melt-quenched amorphous antimony-phosphorus-tellurium (54 at.% Sb, 27 at.% P and 19 at.% Te) was studied in ML-r²SCAN+rVV10 (remark: a learned potential made the glass), where its Young's modulus equals 30 GPa.